Estimates, from a fitted model

# ML-estimated fundamental band gap [eV]; ML-estimated average atomic volume [Å³ per atom]
cubic CaCe2S3.98O0.02 (I-43d), 2.16, 23.3
Ba3Na3GaAs4, 1.07, 29.3
MgAg2Se4Sn, 1.53, 26.7
Tb2Te3, 0.76, 30.9
RbYSe2, 3.23, 30.2
CsSnI0.99Br2Cl0.01, 1.60, 41.0
Ba15CdSnP3N17, 1.24, 21.5
K2LiScI6, 2.91, 38.0